tetragonal SmSF(001)/fluorite CaF₂(111) heterojunction by ML-r²SCAN+rVV10 with HSE06 band edges (remark: 4f levels left out) => band offset VBM(film) − VBM(substrate) 3.9 eV
Ga₀.₅Al₀.₅P/Ga₀.₆₂₅Al₀.₃₇₅As interface, coherently strained to (001)-oriented GaP₀.₉₃₇₅Sb₀.₀₆₂₅ by ML-HSE06 + SOC (remark: this method failed a lab check) => band offset VBM(first layer) − VBM(second layer) -0.8 eV
AlCaGa₂Pd₄ [R3̄m] by ML-r2SCAN meta-GGA => plasma frequency 6.0 eV
BaMgOS [P6₃mc], (101̄0) surface by ML-r²SCAN+rVV10 => valence band maximum below the vacuum level 4.4 eV
bilayer BiTcTe4 by ML-r²SCAN+rVV10 (remark: this method failed a lab check) => interlayer separation energy 0.35 J m-2
β-Ga₁.₇₅Al₀.₂₅O₃/β-Al₀.₇₅In₀.₅Ga₀.₇₅O₃ interface, coherently strained to (010)-oriented β-AlIn₀.₅Ga₀.₅O₃ by an ML model of a dielectric-dependent hybrid + SOC (remark: this method failed a lab check) => band offset VBM(first layer) − VBM(second layer) 0.0 eV
Zr₆FeAl₂ on top of CdS(101̄0) by ML-r2SCAN meta-GGA => interface energy -1.0 J m-2
Ir₁₅Mg₆Nb₁₂Sc₁₀ [Fmmm] by ML-r2SCAN meta-GGA => shear modulus 63 GPa
ScVO₄ (scandium vanadate) [I4₁/a], point defect Sᵢ by an ML model of the study of a defect (r²SCAN, against HSE06's band edges) (remark: further charges may be stable) => energy of formation of the defect with the Fermi energy at the gap centre, in the growth limit that favours it 3.4 eV
BaNi(CoN)4·5H2O [C2/m] by ML-r²SCAN+rVV10 (remark: without LO-TO splitting) => top zone-centre optical mode 3651 cm-1
GaO₉V₃ [C2/c] by ML-r2SCAN meta-GGA => CBM effective mass 4 m_e
Fe–Zr–C metallic glass (83 at.% Fe, 10 at.% Zr and 7 at.% C) by ML-r2SCAN meta-GGA (remark: a learned potential made the glass) => mass density 7.4 g cm⁻³
CuAu(101) on VN(001) (rock salt structure) by ML-r²SCAN+rVV10 (remark: this method failed a lab check) => work of separation (WoS) 1.6 J m-2
monolayer ZrNCl/ZrC(100) by ML-r²SCAN+rVV10 => unrelaxed work of adhesion 0.5 J m-2
InORb₃S₂ [C2/m] by ML-r2SCAN meta-GGA (remark: without LO-TO splitting) => top zone-centre optical mode 515 cm-1
TiSb₂ on top of AlP(001) by ML-r2SCAN meta-GGA => interface energy 1.1 J m-2